Surrogate-model predictions for materials that may not exist (not simulated directly).

ML-HSE06+SOC predicts that AlP0.8125Sb0.1875/In0.5Al0.4375Ga0.0625As on GaAs(001) (remark: this method failed a lab check) has an electron barrier from the first layer into the second of 0.2 eV.

ML-HSE06+SOC gives InP/In0.5Al0.3125Ga0.1875As on In0.6875Ga0.3125As(001) (remark: this method failed a lab check) an electron barrier from the first layer into the second of 0.0 eV.

ML-HSE06+SOC gives the ZnS₀.₅Te₀.₅–InAs₀.₃₇₅P₀.₆₂₅ heterointerface, pseudomorphic on Ge(110) (remark: this method failed a lab check) an electron barrier from the first layer into the second of -0.8 eV.

ML-HSE06+SOC predicts that the In₀.₉₃₇₅Al₀.₀₆₂₅As₀.₈₇₅Sb₀.₁₂₅–In₀.₅₆₂₅Al₀.₃₁₂₅Ga₀.₁₂₅As₀.₇₅Sb₀.₂₅ heterointerface, pseudomorphic on In₀.₆₂₅Al₀.₃₇₅As(001) (remark: this method failed a lab check) has an electron barrier from the first layer into the second of 0.4 eV.

ML-HSE06+SOC gives the AlSb–In₀.₂₅Al₀.₇₅As₀.₃₇₅Sb₀.₆₂₅ heterointerface, pseudomorphic on InP₀.₈₇₅Sb₀.₁₂₅(001) (remark: this method failed a lab check) an electron barrier from the first layer into the second of 0.1 eV.

ML-HSE06+SOC predicts that the In₀.₀₆₂₅Al₀.₆₂₅Ga₀.₃₁₂₅As–Si₀.₅Ge₀.₅ heterointerface, pseudomorphic on Ge(001) (remark: this method failed a lab check) has an electron barrier from the first layer into the second of -0.5 eV.

ML-HSE06+SOC predicts that the In₀.₁₂₅Ga₀.₈₇₅As₀.₆₂₅P₀.₃₇₅–In₀.₆₂₅Ga₀.₃₇₅P heterointerface, pseudomorphic on GaAs(001) (remark: this method failed a lab check) has an electron barrier from the first layer into the second of 0.0 eV.

ML-HSE06+SOC gives the In₀.₂₅Ga₀.₇₅P–Al₀.₆₂₅Ga₀.₃₇₅As₀.₄₃₇₅Sb₀.₅₆₂₅ heterointerface, pseudomorphic on InAs(001) (remark: this method failed a lab check) an electron barrier from the first layer into the second of 0.7 eV.

ML-HSE06+SOC predicts that In0.9375Ga0.0625As/In0.25Al0.75As0.1875Sb0.8125 on In0.5625Ga0.4375As(110) (remark: this method failed a lab check) has an electron barrier from the first layer into the second of 0.9 eV.

ML-HSE06+SOC gives the Zn₀.₂₅Cd₀.₅Mg₀.₂₅Se–In₀.₀₆₂₅Al₀.₁₈₇₅Ga₀.₇₅As heterointerface, pseudomorphic on InP(110) (remark: this method failed a lab check) an electron barrier from the first layer into the second of -0.1 eV.

ML-HSE06+SOC predicts that the InAs₀.₈₇₅Sb₀.₁₂₅–AlAs₀.₁₂₅Sb₀.₈₇₅ heterointerface, pseudomorphic on InP(001) (remark: this method failed a lab check) has an electron barrier from the first layer into the second of 1.0 eV.

ML-HSE06+SOC predicts that Al0.875Ga0.125Sb/Hg0.3125Mg0.6875Se on GaSb(001) (remark: this method failed a lab check) has an electron barrier from the first layer into the second of -1.0 eV.

ML-HSE06+SOC predicts that the In₀.₆₂₅Ga₀.₃₇₅As₀.₃₇₅P₀.₆₂₅–In₀.₂₅Al₀.₅₆₂₅Ga₀.₁₈₇₅As₀.₅Sb₀.₅ heterointerface, pseudomorphic on In₀.₈₇₅Al₀.₁₂₅As(001) (remark: this method failed a lab check) has an electron barrier from the first layer into the second of 0.7 eV.

ML-HSE06+SOC predicts that the ZnTe–MgS heterointerface, pseudomorphic on GaSb(110) (remark: this method failed a lab check) has an electron barrier from the first layer into the second of -0.4 eV.

ML-HSE06+SOC predicts that the In₀.₃₁₂₅Ga₀.₆₈₇₅As₀.₈₁₂₅Sb₀.₁₈₇₅–Hg₀.₂₅Cd₀.₇₅S heterointerface, pseudomorphic on GaP(001) (remark: this method failed a lab check) has an electron barrier from the first layer into the second of -0.6 eV.

ML-HSE06+SOC predicts that the Hg₀.₅Zn₀.₅S₀.₄₃₇₅Te₀.₅₆₂₅–CdS₀.₁₈₇₅Se₀.₈₁₂₅ heterointerface, pseudomorphic on GaSb(001) (remark: this method failed a lab check) has an electron barrier from the first layer into the second of 0.1 eV.